Compound & Space group & System & Theory & Remark & IP [eV] \\
\hline
monoclinic InLu$_2$As$_3$ & Cc, No. 9 & (010) surface & ML-r²SCAN & - & 4.75 \\
orthorhombic BaLuCuTe$_3$ & Cmcm, No. 63 & (130) surface & ML-r²SCAN & - & 4.15 \\
triclinic CsFeI$_4$O$_{12}$ & P$\bar{1}$, No. 2 & (100) surface & ML-r²SCAN & - & 6.64 \\
orthorhombic CaCo$_2$O$_4$ & Pmmn, No. 59 & (001) surface & ML-r²SCAN & - & 2.84 \\
C6H11N2O4P & C2221 & (010) surface & ML-r²SCAN+rVV10 & - & 5.94 \\
orthorhombic ZrSnTe$_4$ & Cmc2$_1$, No. 36 & (310) surface & ML-r²SCAN+rVV10 & - & 4.86 \\
monoclinic Sr$_7$Ca$_{21}$Dy$_8$O$_{40}$ & Cm, No. 8 & (010) surface & ML-r²SCAN & 4f levels left out & 4.03 \\
tetragonal Na$_3$ReO$_4$ & P$\bar{4}$2m, No. 111 & (101) surface & ML-r²SCAN & - & 2.72 \\
orthorhombic PtWS$_4$ & Pnma, No. 62 & (001) surface & ML-r²SCAN+U & - & 5.92 \\
monoclinic Li$_2$WO$_4$·H$_2$O & Cc, No. 9 & (010) surface & ML-r²SCAN & - & 7.31 \\
K3OsNb2O9 & Cmcm & (010) surface & ML-r²SCAN & - & 3.22 \\
BeAl3ZnC2N31 & C2/c & (001) surface & ML-r²SCAN & - & 6.63 \\
hexagonal DyIBr$_2$ & P6$_3$/mmc, No. 194 & (0001) surface & ML-r²SCAN+rVV10 & 4f levels left out & 6.93 \\
monoclinic SiAs$_2$Se$_5$ & P2$_1$/m, No. 11 & (10$\bar{3}$) surface & ML-r²SCAN+rVV10 & - & 5.45 \\
monoclinic lutetium vanadate & C2/m, No. 12 & (001) surface & ML-r²SCAN+U & - & 7.54 \\
rhombohedral SrBaS$_2$ & R$\bar{3}$m, No. 166 & (10$\bar{1}$4) surface & ML-r²SCAN+rVV10 & - & 4.57 \\
Nb2BiCsO7 (1 1 0) & Pmc21 & - & ML-r²SCAN & - & 5.70 \\
triclinic ferrous oxide & P$\bar{1}$, No. 2 & (121) surface & ML-r²SCAN+U+rVV10 & - & 4.04 \\
tetragonal silicon dicarbide & P4$_3$2$_1$2, No. 96 & (101) surface & ML-r²SCAN & - & 5.07 \\
monoclinic Cd$_2$TeSe & Cm, No. 8 & (010) surface & ML-r²SCAN+rVV10 & - & 5.73 \\
orthorhombic BaAu$_2$SiSe$_4$ & I222, No. 23 & (010) surface & ML-r²SCAN+rVV10 & - & 5.63 \\
orthorhombic Mg$_3$TeSe$_2$ & Immm, No. 71 & (112) surface & ML-r²SCAN & - & 5.16 \\
Sc2TiO5 & C2/m & (001) surface & ML-r²SCAN+U+rVV10 & - & 6.89 \\
cubic Ga$_2$Co$_2$O$_7$ & Fd$\bar{3}$m, No. 227 & (210) surface & ML-r²SCAN & - & 6.51 \\